Estimated by a model fitted to DFT

ZnTe in F-43m, F on Te's site next to Sb on Zn's site
functional: ML-predicted hybrid DFT (HSE06)
remark: shallow levels aren't counted
(+/0) defect level above the top of the valence band: 0.89 eV

β-Si3N4 in P63/m, Ti on Si's site next to interstitial Cr
functional: ML-estimated hybrid DFT (HSE06)
remark: shallow levels aren't counted
(+/0) defect level below the bottom of the conduction band: 3.11 eV

monoclinic ZrO2, W–H defect pair (W(Zr)–H(i))
functional: ML-estimated hybrid DFT (HSE06)
complex binding energy (positive = bound) for W(Zr)^- + H(i)^- + e⁻ ⇌ (W(Zr)-H(i))^3-: 0.11 eV

polar orthorhombic HfO2, interstitial N (N(i)) diffusion, charge state +3
functional: ML-estimated hybrid DFT (HSE06)
migration barrier: 1 eV